Estimates for ideal, clean interfaces

Within surrogate r²SCAN+rVV10, the trigonal ThCu2P2(0001)/hexagonal MoSe2(0001) interface is found to have a work of separation per unit area of 0.58 J/m2. R3c BiFeO3(11-20) on Cmc21 Sr2Nb2O7(010) was studied in surrogate r²SCAN+rVV10, where its work of separation per unit area equals 1.1 J/m2. the hexagonal Dy(10-10)/hexagonal TaSi2(10-10) interface was studied in surrogate r²SCAN+rVV10, where its work of separation per unit area equals 3.4 J/m2. Within surrogate r²SCAN+rVV10, the body-centered cubic Nb(110)/tetragonal Cr5B3(001) interface is found to have a work of separation per unit area of 5.34 J/m2.